Approximate values from a learned model for known or invented materials:

Ca4Se3Te (Pmm2), (001)-oriented surface
functional: ML-r2SCAN+rVV10
VBM depth below vacuum: 4.93 eV

Ag3Zn2NbO6 (C2/m), (010) surface
functional: ML-r2SCAN meta-GGA
VBM depth below vacuum: 5.32 eV

Mg4Ta2O9 (P-3c1), (0001)-oriented surface
functional: ML-r2SCAN meta-GGA
VBM depth below vacuum: 5.67 eV

CaAlIO6 (P-31c), (20-21)-oriented surface
functional: ML-r2SCAN meta-GGA
VBM depth below vacuum: 6.75 eV

Ag2AlAsS4 (P1), (10-1) surface
functional: ML-r2SCAN meta-GGA
VBM depth below vacuum: 5.76 eV

CsScO2 (P4/nmm), (001)-oriented surface
functional: ML-r2SCAN meta-GGA
VBM depth below vacuum: 3.03 eV

germanium monosulfide (Pnma), (100)-oriented surface
functional: ML-r2SCAN+rVV10
VBM depth below vacuum: 5.11 eV

Sr3Ca6W2I3N9 (P1), (010) surface
functional: ML-r2SCAN meta-GGA
VBM depth below vacuum: 3.89 eV

InBr3 (R-3), (0001) surface
functional: ML-r2SCAN+rVV10
VBM depth below vacuum: 7.55 eV

MgAl2GeP4 (Pc), (010)-oriented surface
functional: ML-r2SCAN meta-GGA
VBM depth below vacuum: 5.68 eV

BaV4O11 (Cmcm), (010)-oriented surface
functional: ML-r2SCAN meta-GGA
VBM depth below vacuum: 8.19 eV

neodymium oxysulfide (P-3m1), (01-11)-oriented surface
functional: ML-r2SCAN meta-GGA
remark: 4f levels left out
VBM depth below vacuum: 5.22 eV